These calculated values have been blurred a little, so none is exact

## wurtzite GaN, O_N–C_N complex
approximate HSE06 hybrid DFT results
Eb (EF at the CBM, positive means attraction): 0.7 eV

## cubic GaAs, In_Ga–Cu_Ga complex
approximate HSE06 hybrid DFT results
Eb ((Cu_Ga-In_Ga)[0] from Cu_Ga[0] + In_Ga[0], positive means attraction): -0.25 eV